Properties predicted by machine learning for possibly hypothetical materials (not first-principles results)

compound & space group & functional & mean electron effective mass [electron masses] \\
\hline
BiY$_{2}$Na$_{3}$Se$_{6}$ & C2/m, No. 12 & ML-r2SCAN+rVV10 & 0.76 \\
K2Mg3GeP4 & C222 & ML-r2SCAN+rVV10 & 0.46 \\
C9F14Br4O & P-1 & ML-r2SCAN+rVV10 & 6.5 \\
Zn2GeWN4 & R3m & ML-DFT (r2SCAN) & 0.56 \\